# A fitted model's guesses for materials that may not exist (not simulated directly)

According to ML-DFT-r2SCAN, Rb₂BaP₂O₇ in Fdd2 has a static dielectric constant ε_0 of 7.

At the ML-PBE0 level, Be₃Ga₆Se₄O₈ in Cm shows a static dielectric constant ε_0 of 9.